* Na1 Rb3 Te6 Th2 (No. 12): ML-r2SCAN+rVV10 shifted to the HSE06 gap direct absorption onset at α = 1 μm⁻¹ 2.8 eV
* Mn2SnSe4 (Pnma), at 300 K: ML-DFT (r2SCAN) c-axis phonon thermal conductivity k_ph 1.4 W/(m·K)
* Br6 Ca1 Rb1 Tl1 (No. 149): ML-r2SCAN+rVV10 density of states effective mass of holes 14 mₑ
* S2 Te1 Y3 (No. 71): ML-r2SCAN+rVV10 C33 139 GPa
* ScPd6In (P4/mmm): ML-DFT (r2SCAN) bare intraband plasma frequency ħω_p 4.3 eV
* CoAl (110) on top of anatase-type TiO2 (101): ML-r2SCAN+rVV10 (remark: this method failed a lab check) θ_c 127 °
* Y2GaSb (I-4m2): ML-DFT (r2SCAN) bare intraband plasma frequency ħω_p 2.6 eV
* Ca3 Hf1 N6 Zr2 (No. 12): ML-DFT (r2SCAN) electron DOS mass m_de 0.7 mₑ
* Ga9 Sr1 Ta2 (No. 191): ML-DFT (r2SCAN) bulk modulus (K) 88 GPa
* MgPdPt14 (P4/mmm): ML-DFT (r2SCAN) formation energy per atom including spin-orbit coupling -0.2 eV per atom
* LaRh6Ge3Si (P-6m2): ML-DFT (r2SCAN) C44 99 GPa
* In2 N3 Y1 (No. 193): ML-DFT (r2SCAN) estimated derivative of the band gap with respect to ln V -4.0 eV